compound; symmetry; case; functional; heat of solution from its element [eV]
cubic W; Im-3m; vanadium dissolved at low concentration; ML-r²SCAN; -0.37